Estimated by a model fitted to DFT

ML-estimated HSE06 gives a complex of Ba at a Zr site and Ca substituting for Zr in baddeleyite (ZrO2) an energy lowering upon pairing, Ba_Zr(-2) + Ca_Zr(-2) → Ba_Zr–Ca_Zr(-4) of -0.45 eV.
ML-r2SCAN gives Fe migration by the interstitial mechanism in ZrSiO4 (I41/amd) (zircon-type, charge +2) a rate-limiting migration barrier of 0.54 eV.
ML-estimated HSE06 predicts that a nearest-neighbor pair of a Ni_i interstitial and a Sr_Ga substitution in β-Ga2O3 (remark: shallow levels aren't counted) has a +2/+1 level relative to the VBM of 0.27 eV.
ML-HSE06 predicts that a complex of a chlorine-for-nitrogen substitution and the vanadium interstitial in GaN has a pair binding energy (neutral pair from neutral constituents, > 0 is attractive) of 0.66 eV.
estimated HSE06 predicts that the 1NN complex of a single As atom replacing Ge with Sn on the Ge sublattice in SiGe, ordered as zinc blende (the real alloy is random) has a binding energy (positive if they attract) (As_Ge(+1) + Sn_Ge(0) → As_Ge–Sn_Ge(+1)) of 0.02 eV.
estimated HSE06 gives the Mo_Hf-Sc_Hf pair in ferroelectric orthorhombic HfO2 an association energy for Mo_Hf(+2) + Sc_Hf(-1) → Mo_Hf–Sc_Hf(+1) of 0.45 eV.
surrogate HSE06 gives the nearest-neighbour pair of the Al-on-Si substitution and Na on the Si sublattice in β-Si3N4 a binding energy (positive if they attract) (Al_Si(-1) + Na_Si(-3) → Al_Si–Na_Si(-4)) of -1.77 eV.
surrogate r2SCAN predicts that the -2 state of Mn_C with a neighbouring V_C in SiC (F-43m) (3C) has a kinetic barrier to long-range diffusion of 4.41 eV.
estimated r2SCAN predicts that Ni substituting Al and migrating via a Al vacancy [0] in Al2O3 (R-3c) (corundum) has a long-range migration barrier of 2.88 eV.
ML-predicted r2SCAN predicts that interstitial Ar diffusion in Si2N2O (Cmc21) (orthorhombic, charge -2) has a long-range migration barrier of 1.17 eV.
ML-estimated HSE06 gives P on Si's site next to Zn on Si's site in HfSiO4 (I41/amd) (remark: shallow levels aren't counted) a transition level for +2/+1 relative to the VBM of 0.25 eV.
estimated HSE06 predicts that a complex of a single Fe interstitial and an interstitial C atom at nearest-neighbour separation in silicon has a neutral binding energy of 1.5 eV.
estimated HSE06 predicts that substitutional Ni on the La sublattice diffusing with a La vacancy with charge -2 in La2O3 (P-3m1) (hexagonal) has a migration energy of 1.85 eV.
ML-estimated HSE06 predicts that a nearest-neighbor pair of a H_i interstitial and Mo substituting for Zn in wurtzite ZnO (P63mc) (remark: shallow levels aren't counted) has a transition level above valence band (+2/+1) of 2.13 eV.
surrogate HSE06 gives a vacant S site beside a Si atom occupying a S site in zinc-blende ZnS a binding energy evaluated at the conduction band's bottom of 0.06 eV.
ML-estimated HSE06 gives a nearest-neighbor pair of interstitial lithium and substitutional germanium on the carbon sublattice in cubic diamond (C) (remark: shallow levels aren't counted) a location of ε(0/-1) above the valence band edge of 4.25 eV.
surrogate HSE06 gives the nearest-neighbour pair of Cu at an interstitial site and the H interstitial in α-quartz SiO2 (remark: shallow levels aren't counted) a thermodynamic charge transition level (+3/+2) from the valence band of 0.67 eV.
ML-predicted HSE06 gives As on Ga's site next to Li on Ga's site in zinc-blende GaAs a binding energy of the neutral pair of 2.24 eV.
ML-estimated r2SCAN predicts that interstitial Fe in charge state +1 in LaAlO3 (R-3c) (rhombohedral) has a migration barrier of 1.8 eV.
ML-estimated HSE06 predicts that a nearest-neighbor pair of a N interstitial and a Be_Ga substitution in crystalline InGaZnO4, with Ga and Zn ordered in rows has a binding energy for Be_Ga(-1) + N_i(+1) → Be_Ga–N_i(0) of 1.3 eV.
ML-predicted HSE06 predicts that an empty B lattice site directly beside P at a site normally held by B in zinc-blende BAs has a binding energy (positive if they attract) (between neutral defects) of 2.62 eV.
ML-predicted HSE06 gives the N_Te–V_Te complex in the +1 charge state in CdTe (zinc-blende) a migration energy of 1.55 eV.
surrogate HSE06 gives strontium substituting for tungsten beside nitrogen on the sulfur site in 2H-WS2 a binding energy (Fermi level at the conduction band's bottom) of -0.58 eV.
surrogate HSE06 predicts that Ca on Zr's site next to S on O's site in HfZrO4 (Pc) (an ordered alloy) has a complex binding energy for total charge +4 of 2.81 eV.